Surrogate-model predictions

Formula, Functional, Remark, Ideal work of separation [J/m2]
tetragonal CuAl₂ (101)/rhombohedral Ba₃Nb₂O₈ (011̄2) stack, estimated r2SCAN+rVV10, this method failed a lab check: work of separation, 0.91
Ti₂N (110) covered by Co (0001), estimated r2SCAN+rVV10, "this method has passed no lab check, and failed one on pairs that react", 3.61
tetragonal Cu₂S (102)/cubic Ge (111) stack, estimated r2SCAN+rVV10, -, 1.35
Os(0001) on HfSiO4(101) (zircon structure), estimated r2SCAN+rVV10, this method failed a lab check: a work of adhesion's change between two substrates, 1.21